Within ML-r2SCAN, a neutral Co monovacancy (V<sub>Co</sub>) in Al<sub>8</sub>Co<sub>3</sub>NiAgPt<sub>8</sub> (Cmcm) (Co-rich) is found to have an energy of formation of 0.45 eV.